Estimated by a model fitted to DFT

crystal, method, remark, interfacial work of separation [J m-2]
Ta(110)/PtGe₂(010) stack, ML-estimated r2SCAN+rVV10, -, 3.76
Bi₂MgO₆(110)/AgInO₂(011̄2) stack, ML-estimated r2SCAN+rVV10, -, 1.84
AuZn(110)/SiC(100) (F4̄3m) stack, ML-estimated r2SCAN+rVV10, this method failed a lab check: work of separation, 3.63
cubic CdS(100)/Ge(110) stack, ML-estimated r2SCAN+rVV10, -, 1.49
MgF₂(100)/Ca₃BN₃(110) stack, ML-estimated r2SCAN+rVV10, -, 0.56
tetragonal YSi₂(103)/MnPd(110) stack, ML-estimated r2SCAN+rVV10, -, 2.92
TlCl(110)/SiS₂(100) stack, ML-estimated r2SCAN+rVV10, -, 0.16
W-terminated W₂B(001)/Ag(111) interface, ML-estimated r2SCAN+rVV10, "this method has passed no lab check, and failed one on pairs that react", 3.35
TiSi₂(111) (Fddd)/AuZn(110) stack, ML-estimated r2SCAN+rVV10, -, 1.91
HfB₂(0001)/LaCd(100) stack, ML-estimated r2SCAN+rVV10, -, 3.93
CoGe₂(110)/LaGa₂(101̄1) stack, ML-estimated r2SCAN+rVV10, -, 2.44
TbAs(100)/BaSnO₃(100) stack, ML-estimated r2SCAN+rVV10, this method failed a lab check: work of separation, 2.39